ML estimates for materials that may not exist (not simulated directly):

[ML-r²SCAN+rVV10] Nb3S4 (space group C2/m): interband ε2 at 0.75 eV = 19
[ML-r2SCAN] Bi1 In4 Sn1 (space group F4̄3m): interband ε2 at 0.75 eV = 118